Zn0.3125Cd0.6875S0.6875Te0.3125/Zn0.5625Mg0.4375Se, (110) orientation, at the in-plane lattice constant of InP / ML-HSE06 + spin-orbit coupling (remark: this method failed a lab check) / valence band offset of Zn0.3125Cd0.6875S0.6875Te0.3125 with respect to Zn0.5625Mg0.4375Se: 0.61 eV
Al0.125Ga0.875P/GaAs0.4375P0.5625 on InP(001) / ML-HSE06 + spin-orbit coupling (remark: this method failed a lab check) / valence band offset of Al0.125Ga0.875P with respect to GaAs0.4375P0.5625: -0.16 eV
In0.25Al0.75As0.125P0.875/In0.6875Ga0.3125P on GaAs(001) / ML-HSE06 + spin-orbit coupling (remark: this method failed a lab check) / valence band offset of In0.25Al0.75As0.125P0.875 with respect to In0.6875Ga0.3125P: -0.35 eV
Si0.125Ge0.875/Si0.78125Ge0.21875, (001) orientation, at the in-plane lattice constant of Ge / ML-HSE06 + spin-orbit coupling (remark: this method failed a lab check) / valence band offset of Si0.125Ge0.875 with respect to Si0.78125Ge0.21875: 0.34 eV
Si0.875Sn0.125/Si0.6875Ge0.3125, (001) orientation, at the in-plane lattice constant of Si0.25Ge0.75 / ML-HSE06 + spin-orbit coupling (remark: this method failed a lab check) / valence band offset of Si0.875Sn0.125 with respect to Si0.6875Ge0.3125: -0.01 eV
In0.5625Al0.4375As0.1875P0.75Sb0.0625/InP on InP(001) / ML-HSE06 + spin-orbit coupling (remark: this method failed a lab check) / valence band offset of In0.5625Al0.4375As0.1875P0.75Sb0.0625 with respect to InP: 0.12 eV
In0.125Al0.25Ga0.625N/In0.25Al0.625Ga0.125N on Al0.1875Ga0.8125N(0001) / ML-HSE06 + spin-orbit coupling (remark: this method failed a lab check) / valence band offset of In0.125Al0.25Ga0.625N with respect to In0.25Al0.625Ga0.125N: 0.11 eV
In0.5625Ga0.4375P/In0.4375Al0.5Ga0.0625P on GaAs(001) / ML-HSE06 + spin-orbit coupling (remark: this method failed a lab check) / valence band offset of In0.5625Ga0.4375P with respect to In0.4375Al0.5Ga0.0625P: 0.30 eV
GaAs0.375Sb0.625/In0.5625Al0.4375P on GaAs(001) / ML-HSE06 + spin-orbit coupling (remark: this method failed a lab check) / valence band offset of GaAs0.375Sb0.625 with respect to In0.5625Al0.4375P: 1.49 eV
Al0.1875Ga0.8125N/Al0.0625In0.9375N, (0001) orientation, at the in-plane lattice constant of GaN / ML-HSE06 + spin-orbit coupling (remark: this method failed a lab check) / valence band offset of Al0.1875Ga0.8125N with respect to Al0.0625In0.9375N: -0.86 eV
Al0.125Ga0.875Sb/cadmium selenide, (001) orientation, at the in-plane lattice constant of InAs / ML-HSE06 + spin-orbit coupling (remark: this method failed a lab check) / valence band offset of Al0.125Ga0.875Sb with respect to CdSe: 1.42 eV
Al0.25Ga0.75As0.875P0.125/gallium arsenide, (001) orientation, at the in-plane lattice constant of GaAs / ML-HSE06 + spin-orbit coupling (remark: this method failed a lab check) / valence band offset of Al0.25Ga0.75As0.875P0.125 with respect to GaAs: -0.19 eV
In0.0625Ga0.9375As0.625Sb0.375/indium phosphide, (001) orientation, at the in-plane lattice constant of GaAs / ML-HSE06 + spin-orbit coupling (remark: this method failed a lab check) / valence band offset of In0.0625Ga0.9375As0.625Sb0.375 with respect to InP: 0.86 eV
In0.1875Ga0.8125As0.5625P0.4375/In0.8125Al0.1875As, (001) orientation, at the in-plane lattice constant of GaAs / ML-HSE06 + spin-orbit coupling (remark: this method failed a lab check) / valence band offset of In0.1875Ga0.8125As0.5625P0.4375 with respect to In0.8125Al0.1875As: -0.35 eV
germanium/GaAs0.625P0.375, (001) orientation, at the in-plane lattice constant of GaAs / ML-HSE06 + spin-orbit coupling (remark: this method failed a lab check) / valence band offset of Ge with respect to GaAs0.625P0.375: 0.67 eV
In0.5Ga0.5Sb/In0.1875Al0.8125Sb, (001) orientation, at the in-plane lattice constant of Al0.6875Ga0.3125Sb / ML-HSE06 + spin-orbit coupling (remark: this method failed a lab check) / valence band offset of In0.5Ga0.5Sb with respect to In0.1875Al0.8125Sb: 0.45 eV
Si0.9375Ge0.0625/Si0.5625Ge0.4375, (001) orientation, at the in-plane lattice constant of Ge / ML-HSE06 + spin-orbit coupling (remark: this method failed a lab check) / valence band offset of Si0.9375Ge0.0625 with respect to Si0.5625Ge0.4375: -0.17 eV
AlP/In0.0625Al0.5625Ga0.375As on InAs(110) / ML-HSE06 + spin-orbit coupling (remark: this method failed a lab check) / valence band offset of AlP with respect to In0.0625Al0.5625Ga0.375As: -0.42 eV
In0.0625Al0.6875Ga0.25As/In0.5Al0.5P, (001) orientation, at the in-plane lattice constant of AlAs0.5625Sb0.4375 / ML-HSE06 + spin-orbit coupling (remark: this method failed a lab check) / valence band offset of In0.0625Al0.6875Ga0.25As with respect to In0.5Al0.5P: 0.34 eV
In0.3125Al0.6875Sb/In0.3125Ga0.6875As0.5625Sb0.4375, (001) orientation, at the in-plane lattice constant of GaSb / ML-HSE06 + spin-orbit coupling (remark: this method failed a lab check) / valence band offset of In0.3125Al0.6875Sb with respect to In0.3125Ga0.6875As0.5625Sb0.4375: 0.01 eV
In0.1875Al0.625Ga0.1875As0.375P0.625/gallium phosphide, (001) orientation, at the in-plane lattice constant of GaAs / ML-HSE06 + spin-orbit coupling (remark: this method failed a lab check) / valence band offset of In0.1875Al0.625Ga0.1875As0.375P0.625 with respect to GaP: -0.31 eV
InAs0.125P0.875/In0.875Ga0.125As, (001) orientation, at the in-plane lattice constant of GaAs / ML-HSE06 + spin-orbit coupling (remark: this method failed a lab check) / valence band offset of InAs0.125P0.875 with respect to In0.875Ga0.125As: -0.49 eV
AlAs/AlAs0.3125Sb0.6875 on GaAs(001) / ML-HSE06 + spin-orbit coupling (remark: this method failed a lab check) / valence band offset of AlAs with respect to AlAs0.3125Sb0.6875: -1.06 eV
Al0.125Ga0.875Sb/In0.0625Al0.1875Ga0.75Sb, (001) orientation, at the in-plane lattice constant of GaSb / ML-HSE06 + spin-orbit coupling (remark: this method failed a lab check) / valence band offset of Al0.125Ga0.875Sb with respect to In0.0625Al0.1875Ga0.75Sb: 0.00 eV
Si0.5Ge0.5/germanium, (001) orientation, at the in-plane lattice constant of Si0.75Ge0.25 / ML-HSE06 + spin-orbit coupling (remark: this method failed a lab check) / valence band offset of Si0.5Ge0.5 with respect to Ge: -0.54 eV
aluminum arsenide/In0.0625Ga0.9375P0.625Sb0.375, (001) orientation, at the in-plane lattice constant of InP / ML-HSE06 + spin-orbit coupling (remark: this method failed a lab check) / valence band offset of AlAs with respect to In0.0625Ga0.9375P0.625Sb0.375: -0.72 eV
Si0.40625Ge0.59375/germanium, (001) orientation, at the in-plane lattice constant of Ge / ML-HSE06 + spin-orbit coupling (remark: this method failed a lab check) / valence band offset of Si0.40625Ge0.59375 with respect to Ge: -0.24 eV
In0.3125Ga0.6875As0.125Sb0.875/Al0.6875Ga0.3125Sb, (001) orientation, at the in-plane lattice constant of AlAs0.3125Sb0.6875 / ML-HSE06 + spin-orbit coupling (remark: this method failed a lab check) / valence band offset of In0.3125Ga0.6875As0.125Sb0.875 with respect to Al0.6875Ga0.3125Sb: 0.32 eV
In0.5625Al0.4375P/In0.25Ga0.75As0.3125P0.6875 on GaAs(110) / ML-HSE06 + spin-orbit coupling (remark: this method failed a lab check) / valence band offset of In0.5625Al0.4375P with respect to In0.25Ga0.75As0.3125P0.6875: -0.39 eV
In0.125Ga0.875As0.6875Sb0.3125/MgS0.375Se0.3125Te0.3125, (110) orientation, at the in-plane lattice constant of GaAs / ML-HSE06 + spin-orbit coupling (remark: this method failed a lab check) / valence band offset of In0.125Ga0.875As0.6875Sb0.3125 with respect to MgS0.375Se0.3125Te0.3125: 1.50 eV
Zn0.1875Cd0.8125Te/Cd0.125Mg0.875Te, (001) orientation, at the in-plane lattice constant of CdS0.0625Te0.9375 / ML-HSE06 + spin-orbit coupling (remark: this method failed a lab check) / valence band offset of Zn0.1875Cd0.8125Te with respect to Cd0.125Mg0.875Te: 0.61 eV
CdTe/CdS0.375Te0.625 on CdTe(001) / ML-HSE06 + spin-orbit coupling (remark: this method failed a lab check) / valence band offset of CdTe with respect to CdS0.375Te0.625: 0.10 eV